Estimated by a model fitted to DFT

Si-I, interstitial Cr next to interstitial K
functional: estimated HSE06
binding energy of the +1 complex: 0.31 eV